formula  symmetry  system  theory  remark  result
C11H9AgBrAs3S  P-1, No. 2  -  ML-r2SCAN+rVV10  -  estimated E_gap 2.3 eV
Pt24Hg2Sn6Cd7Nd2  P-3m1, No. 164  -  ML-r2SCAN  -  formation energy per atom -0.5 eV atom⁻¹
Ba7Y4C (barium yttrium carbide)  P-6c2, No. 188  -  ML-HSE06  -  estimated E_gap 0.0 eV
Li2KAsSe4  P-1, No. 2  -  ML-r2SCAN+rVV10  -  conduction-band effective mass 0.7 m_e
InxGa1−xAs (x = 0.5)/HgxMg1−xSe (x = 0.5) interface on a (001) InP substrate  -  -  ML-HSE06 + spin-orbit coupling  this method failed a lab check  valence band lineup (In0.5Ga0.5As measured from Hg0.5Mg0.5Se) 0.7 eV
La2O3 (lanthanum oxide)  P-3m1, No. 164  Ag interstitial  an ML model of the study of a defect (r2SCAN, against HSE06's band edges)  further charges may be stable  ΔHf of the defect at EF = E_VBM + Eg/2 in its most favorable growth limit 3.5 eV
Sb14H14IAs  P1, No. 1  -  ML-r2SCAN+rVV10  -  hole effective mass mh* 1.2 m_e
K3Ga7S12 (potassium gallium sulfide)  P1, No. 1  -  ML-r2SCAN+rVV10  -  estimated E_gap 3.0 eV
Sc3AuAl3Si2 (scandium gold aluminum silicide)  P-62m, No. 189  -  ML-r2SCAN  -  shear modulus μ 61 GPa
InP/GaAs1−xSbx (x = 0.3125) interface on a (001) GaAs substrate  -  -  ML-HSE06 + spin-orbit coupling  this method failed a lab check  conduction band lineup (GaAs0.6875Sb0.3125 measured from InP) 0.2 eV
Pt-Co-In compound Pt2CoIn  Fm-3m, No. 225  (111) surface plane  ML-r2SCAN+rVV10  -  E_vac − EF 4.7 eV
Ti2Ga on a Si(001) substrate, with interfacial Ga  -  -  ML-r2SCAN with HSE06 band edges  this method failed a lab check  Schottky barrier height for electrons 0.4 eV